These calculated values have been blurred a little, so none is exact.

The approximate dielectric-dependent hybrid with spin–orbit coupling electron barrier from the first layer into the second for Ca0.5Pb0.5TiO3/KTaO3 on SrTiO3(001) (remark: this method failed a lab check: barrier for electrons) is 0.02 eV.
Going by approximate HSE06, the segregation energy (from the interior of Si) for Mg in place of Ge or Si at the interface of Ge on Si(001) (1.69×10¹⁴ per cm²) should be about -0.95 eV.
With exchange and correlation described by approximate r2SCAN, the upper bound on the migration barrier (in all three dimensions) for migration of the C interstitial in rhombohedral lanthanum aluminum oxide (q=+4) is 2.00 eV.
Within the approximate HSE06 approximation, the binding energy (positive if they attract) (Na_Zn(-1) + S_O(+2) + 2 h⁺ → Na_Zn–S_O(+3)) for Na_Zn-S_O in zinc(II) oxide (ZnO) (remark: a level of Na_Zn may be missing; the host may rearrange around S_O(+2)) takes the value 3.22 eV.
If approximate dielectric-dependent hybrid with spin–orbit coupling is used for the junction between β-(Al0.625Ga0.375)2O3 and β-Ga2O3, coherently strained to (010)-oriented β-Al0.75Ga1.25O3 (remark: this method failed a lab check: barrier for holes), the resulting hole barrier from the first layer into the second is -0.19 eV.
The segregation energy (from the interior of Si0.5Ge0.5) that approximate r2SCAN assigns to an interstitial Na atom at the Si0.5Ge0.5-on-Si(110) interface (2D concentration of 1.19×10¹⁴ atoms per cm²) (remark: the alloy is an ordered stand-in) is about -0.1 eV.
The approximate r2SCAN+rVV10 with HSE06 band edges data give the electron barrier from the lower sheet into the upper for a vertical WSeS/Mo0.5W0.5Se2 heterostructure of monolayers as about -0.10 eV.
